The following values are all machine-learning estimates of the named functional's results, rather than calculations or measurements. Some random noise has been added.

ML-r2SCAN | TiN(001) on TiO2(100) (rutile structure) with 7.4e14 B atoms per square centimetre where the two meet (remark: not checked against measurements) | relaxed interfacial work of separation | 0.8 J/m2
We consider vanadium at an interstitial site at the interface that SiGe(001) forms with amorphous Hf0.7Al0.3O1.59N0.18 (remark: an idealized interface; a learned potential made the glass), for which the ML-r2SCAN interfacial dopant segregation energy is about -0.53 eV.
In this work, the interstitial trapping energy for a monovacancy with four Bi substituted in its first shell in germanium with the Nb interstitial attached (remark: all defects neutral) at the ML-HSE06 level is about 0.5 eV.
The defect binding energy (pair and separate parts all uncharged, positive means bound) for a defect pair in zinc-blende CdTe with the H-on-Te substitution next to an extra Fe atom between lattice sites, according to ML-HSE06, is 1.6 eV.
For the Mo(110)/rock salt-type TiN(110) junction incorporating Al impurities at 7.3e14 cm⁻² (remark: this method has passed no lab check, and failed one on pairs that react), we find the ML-r2SCAN+rVV10 work of separation (relaxed separated slabs minus the joined interface, per unit area, with the impurity on its preferred side) to be 3.5 J/m².
In the ML-r2SCAN description of the Gd/Si(001) heterointerface hosting a substitutional Bi atom (remark: an idealized interface), the bulk-to-interface transfer energy (dopant energy at the best interface site minus that in the semiconductor) is -2.6 eV.
Using ML-r2SCAN+rVV10, we find that the relaxed separation work (lower of the values for leaving the impurity on the film or on the substrate) for Na(110) bonded to baddeleyite-type ZrO2(111) with 13.2 atoms/nm² of B in between (remark: this method failed a lab check: a work of adhesion's change between two substrates) is 0.7 J/m2.
Question: For the nearest-neighbour pair of an interstitial Ni atom and Zr at an interstitial site in SiGe (F-43m), what is the defect binding energy (pair and separate parts all uncharged, positive means bound) in ML-HSE06? Answer: 1.32 eV.
The ML-r2SCAN number for the solute segregation energy (energy with the dopant at its preferred interface site less that with it in the semiconductor) of the B_i defect at the boundary between Si(110) and a film of Mo3Si (remark: an idealized interface) is -4.02 eV.
The value we adopt for the ML-r2SCAN+rVV10 work of separation of CoAl(110) on TiSi2(111) (C54 structure) with C at 0.62 monolayer coverage between them (remark: this method has passed no lab check, and failed one on pairs that react) is about 2.3 J/m².
For TiAl(101) on ZrO2-ended cubic perovskite-type BaZrO3(001) with a sheet density of 1.3e15 F atoms per cm² trapped beneath the film (remark: this method failed a lab check: a work of adhesion's change between two substrates), the ML-r2SCAN+rVV10 interfacial work of separation (both surfaces relaxed, impurity retained by the one that binds it more strongly) is 1.1 J/m2.
Note on an extra Li atom between lattice sites and Mo at an interstitial site on neighbouring sites in wurtzite GaN: complex binding energy (sum of the two neutral formation energies minus that of the neutral pair) with ML-HSE06 is 1.2 eV.
